## monoclinic tetraarsenic tetrasulfide (As4S4) (C2/c), H interstitial
an ML model of the study of a defect (r²SCAN+rVV10, against HSE06's band edges) results
remark: further charges may be stable
formation energy of the defect with the Fermi level at mid-gap, under growth conditions that favour it: 1.54 eV

## monoclinic RhNa5O4 (C2/m), Na antisite on the Rh site, at the allowed chemical potentials that minimize its formation energy
ML-r²SCAN with HSE06 band edges results
remark: further charges may be stable
formation energy for E_F in the middle of the band gap: 1.18 eV